Formula & Symmetry & Functional & Predicted least direct gap [eV] \\
\hline
SnPt3O8 & R-3m & ML-HSE06 & 3.39 \\
Na2AuPSe4 & No. 82 & ML-r2SCAN+rVV10 & 1.46 \\
KNaTe3 & No. 36 & ML-r2SCAN+rVV10 & 0.78 \\
NaZnSbO4 & No. 14 & ML-r2SCAN+U & 2.26 \\
Rb2HgSe4 & R3m & ML-HSE06 & 1.78 \\
C18H15NO5 & No. 9 & ML-r²SCAN & 2.79 \\
ordered GeTe0.5S4.5Mo2 & No. 2 & ML-HSE06 & 1.28 \\
Ga13Sb12Se13 & No. 143 & ML-GW (G₀W₀@r2SCAN) & 1.08 \\
C5H6OP & No. 14 & ML-r2SCAN+rVV10 & 3.15 \\
CuLu2Br8 & No. 14 & ML-HSE06 & 1.87 \\
N2H3CuO2 & No. 11 & ML-HSE06 & 2.95 \\
CuCoF5 & No. 15 & ML-HSE06 & 3.76 \\